{"formula": "Ca16Zr16Pd7Pt", "sg": "C2/m", "xc": "ML-r2SCAN meta-GGA", "Poisson's ratio ν": 0.30}
{"formula": "magnesium iodide (0001)/magnesium tetraboride (001) junction", "xc": "ML-r²SCAN+rVV10 with HSE06 band edges", "conduction band offset E_c(MgI2) − E_c(MgB4) [eV]": 0.4}